Estimates from a network trained on simulations for materials that may not exist (not first-principles results).

(10$\bar{2}$)-oriented monoclinic In$_{12}$H$_{8}$N$_{4}$S$_{2}$ surface (P2$_{1}$/c, #14) | ML-r2SCAN+rVV10 | surface energy: 0.50 J/m2
PbS(100) on SiGe(110), coincidence cell 2 | ML-r2SCAN+rVV10 (remark: this method failed a lab check) | work of separation: 0.86 J/m²
monoclinic Bi$_{2}$Ru$_{3}$O$_{9}$ (P2$_{1}$/c, #14) | ML-r2SCAN | mean linear thermal expansion at 300 K: 6.2 ppm/K
orthorhombic Y$_{10}$Si$_{5}$Te$_{2}$S$_{3}$O$_{20}$ (Pbcm, #57) | ML-r2SCAN | electronic permittivity: 4.81
tetragonal F$_{2}$SbAs (P$\bar{4}$m2, #115), F diffusing interstitially, path: the easiest | ML-r2SCAN+rVV10 on a learned potential's paths | migration barrier: 0.23 eV
rhombohedral SnBiAu$_{3}$N$_{2}$ (R$\bar{3}$m, #166) | ML-r2SCAN | plasma frequency: 4.21 eV
AlGaN$_{2}$(100) [wurtzite (11-20)] with a Mg(0001) overlayer | ML-r2SCAN+rVV10 with HSE06 band edges (remark: this method failed a lab check) | electron barrier: 1.93 eV
orthorhombic CaZr$_{2}$TiFe$_{2}$N$_{6}$ (Cmcm, #63) | ML-r2SCAN | bulk modulus: 193 GPa
SrSi2S2N2 (Pbcn), (100) surface | ML-r2SCAN | ionization energy: 3.88 eV
AgTcO$_{4}$(101) on YOF(0001) | ML-r2SCAN+rVV10 (remark: this method failed a lab check) | work of separation: 0.44 J/m²
orthorhombic Cr$_{12}$FeZn (Pmma, #51) | ML-r2SCAN | bulk modulus: 111 GPa
(10$\bar{1}$0)-oriented hexagonal DyAl$_{3}$C$_{3}$ surface (P6$_{3}$/mmc, #194) | ML-r2SCAN | surface energy: 1.81 J/m2